Machine-learning estimates, not calculations

Q: What does ML-predicted HSE06 give for the Sb_Ga-Y_Ga pair in zinc-blende GaAs (F-43m) (remark: shallow levels aren't counted)?
A: The +2/+1 level relative to the VBM is 1.35 eV.